# Neural-network predictions (not first-principles results)

Formula	Symmetry	Case	Method	Diffusion energy barrier [eV]
titanium platinum silicide (TiPtSi)	F-43m	migration of the silicon interstitial, path: the easiest	ML-r2SCAN on a learned potential's paths	1.33
AlMo(BO<sub>3</sub>)<sub>2</sub>	R-3	vacancy-mediated molybdenum self-diffusion, ion charge: 3, path: the easiest	ML-r2SCAN on a learned potential's paths	3.29
cesium lithium titanium oxide (CsLiTiO<sub>3</sub>)	Cmcm	vacancy-mediated lithium self-diffusion, ion charge: 2, path: the easiest	ML-r2SCAN on a learned potential's paths	0.94
gallium scandium oxide (Ga<sub>3</sub>ScO<sub>6</sub>)	R-3	vacancy-mediated oxygen self-diffusion, ion charge: -2, path: the easiest	ML-HSE06 on a learned potential's paths	0.97